compound	symmetry	functional	remark	predicted band gap [eV]
Y$_{4}$Al$_{4}$PdPt$_{8}$	P6$_{3}$/mcm, hexagonal	ML-HSE	-	0.00
La$_{2}$RhAgIn	P2$_{1}$/m, monoclinic	ML-HSE06 with spin-orbit coupling	-	0.00
Cs$_{2}$Se	P6$_{3}$/mmc, hexagonal	ML-HSE06+D3	-	2.78
YSbSc2(BO3)4	P1	ML-HSE	-	5.09
Mg$_{7}$Mn$_{2}$V$_{3}$O$_{12}$	P$\bar{1}$, triclinic	ML-HSE	-	3.08
Co$_{2}$Ag$_{3}$Cl$_{8}$	C2/m, monoclinic	ML-HSE	-	0.00
Sr$_{6}$HfIr$_{2}$O$_{12}$	C2/m, monoclinic	ML-HSE	-	0.47
C$_{4}$H$_{8}$Li$_{2}$O$_{8}$	P$\bar{1}$, triclinic	ML-HSE	-	6.44
MgAl$_{2}$Te$_{3}$Se	P1, triclinic	ML-HSE	-	2.91
Li$_{3}$(SO$_{3}$)(OH)	P2$_{1}$/m, monoclinic	ML-HSE	-	6.63
C$_{9}$H$_{11}$ClN$_{4}$	P2$_{1}$, monoclinic	ML-HSE	-	4.19
ordered Cd$_{0.8}$Mg$_{0.2}$O	I$\bar{4}$, tetragonal	ML-HSE	-	1.57
CuHgCdAlTe4	I-4	ML-DD-r2SCANH with spin-orbit coupling	-	1.17
TbAg₃(CN)₆·3H₂O	P6₃/mcm	ML-HSE	4f levels left out	3.32
Cd8Ag8Te7SeCl8	Pbam	ML-HSE	-	1.53
Sb2HN3F26	P4/n	ML-HSE	-	5.95
Sc4CuGaO	Cmcm	ML-HSE	-	0.00
MnHg₂Cs₃H₉	P3̄m1, No. 164	ML-HSE06+D3	-	1.89
RhGe$_{3}$As$_{2}$	Cm, monoclinic	ML-HSE	-	0.00
YBAl$_{2}$O$_{6}$	Pmn2$_{1}$, orthorhombic	ML-HSE	-	7.39
OsYSi	Fdd2	ML-DD-r2SCANH with spin-orbit coupling	-	0.66
Ba$_{2}$Cu$_{3}$O$_{6}$	P2/m, monoclinic	ML-HSE	-	1.15
WO(BrO$_{4}$)F	Cmcm, orthorhombic	ML-HSE06+D3	-	4.10
HgGaAlTe$_{4}$	I$\bar{4}$, tetragonal	ML-HSE06+D3	-	1.77
Ag4HgGe2S7	Cc	ML-DD-RSH-CAM with spin-orbit coupling	-	2.07
CaTaMn$_{3}$V$_{4}$FeO$_{15}$	P4/nmm, tetragonal	ML-HSE	-	1.84
V$_{12}$CuAs$_{7}$O$_{40}$	P1, triclinic	ML-GW (G₀W₀@r2SCAN)	-	1.04
BeCrO4	P2/c	ML-HSE	-	2.97
La$_{2}$V$_{4}$O$_{13}$	C222$_{1}$, orthorhombic	ML-HSE	-	4.34
La$_{2}$TaAs$_{2}$Ru$_{3}$O$_{12}$	Cm, monoclinic	ML-HSE	-	0.46
Ag$_{2}$Li$_{3}$FeO$_{4}$	P2$_{1}$/c, monoclinic	ML-HSE	-	2.99
YbP2N4	Cc	ML-GW (G₀W₀@r2SCAN)	-	2.14